Surrogate-model predictions

Compound & Functional & Remark & Work of separation [J/m²] \\
\hline
I41/amd Sn(110) on R-3m KTbS2(10-11) & surrogate r2SCAN+rVV10 & this method failed a lab check: work of separation & 0.6 \\
Pd(001) on top of ilmenite-structured ZnTiO3(0001) & surrogate r2SCAN+rVV10 & this method failed a lab check: a work of adhesion's change between two substrates & 1.3 \\
P21/m Nb2Se3(10-1) on I4/mmm Nd2O2Te(103) & surrogate r2SCAN+rVV10 & this method failed a lab check: work of separation & 0.7 \\
Fm-3m YH2(110) on Pm-3m TmIn3(110) & surrogate r2SCAN+rVV10 & - & 1.6 \\
Cmcm TaB(111) on P-3m1 BaMg2As2(10-11) & surrogate r2SCAN+rVV10 & this method failed a lab check: work of separation & 1.7 \\
Pnma PdSi(011)/P-62m CaAgAs(10-10) & surrogate r2SCAN+rVV10 & this method failed a lab check: work of separation & 1.8 \\
Fm-3m Al(110)/I4_1/amd NbBO4(100) & surrogate r2SCAN+rVV10 & this method failed a lab check: work of separation & 1.6 \\
P-3m1 HfS2(0001)/R-3m CaCN2(11-20) & surrogate r2SCAN+rVV10 & - & 0.4 \\
P6/mmm YSi2(10-11)/R-3m Bi3Se4(0001) & surrogate r2SCAN+rVV10 & - & 0.8 \\
P6_3/mmc Ta3AlC2(0001)/P6/mmm CoSn(20-21) & surrogate r2SCAN+rVV10 & - & 4 \\
Fm-3m SnF3(110)/R-3m KLaS2(10-14) & surrogate r2SCAN+rVV10 & - & 0.5 \\
P-6m2 MoC(10-11)/Im-3m W(111) & surrogate r2SCAN+rVV10 & - & 5.6 \\
CuPd(110) on top of orthorhombic perovskite-structured CaZrO3(001) & surrogate r2SCAN+rVV10 & this method failed a lab check: a work of adhesion's change between two substrates & 1.2 \\
Cmcm Hf3AlN(010)/P6_3mc ZnO(0001)A & surrogate r2SCAN+rVV10 & this method failed a lab check: work of separation & 3.9 \\
P4/mmm PdHg(110)/C2/c Pd5B2(100) & surrogate r2SCAN+rVV10 & - & 2.5 \\
P6/mmm YCo5(0001)/R-3c Ti2O3(0001) & surrogate r2SCAN+rVV10 & - & 2.7 \\
P4/mmm CoPt(001)/R-3m Sb2Te3(0001) & surrogate r2SCAN+rVV10 & this method failed a lab check: work of separation & 2.2 \\
Im-3m W(111)/Pm-3m TaIr3(100) & surrogate r2SCAN+rVV10 & - & 5.4 \\
Im-3m Ta(100)/P2_1/c ZrO2(110) & surrogate r2SCAN+rVV10 & this method failed a lab check: work of separation & 2.2 \\
Pd(111) on top of molybdenum disilicide-structured MoSi2(001) & surrogate r2SCAN+rVV10 & this method has passed no lab check, and failed one on pairs that react & 4.9 \\
P6_3/mmc Ti(10-10)/P4/nmm ThOSe(001) & surrogate r2SCAN+rVV10 & this method failed a lab check: work of separation & 1.9 \\
R-3c LaCuO3(01-12)/I4_1/a SrMoO4(001) & surrogate r2SCAN+rVV10 & this method failed a lab check: work of separation & 1.1 \\
I4/mmm MoSi2(001)/P6_3mc CdSe(11-20) & surrogate r2SCAN+rVV10 & this method failed a lab check: work of separation & 0.9 \\
CuZn(110) on top of bismite-structured Bi2O3(−101) & surrogate r2SCAN+rVV10 & this method failed a lab check: a work of adhesion's change between two substrates & 0.8 \\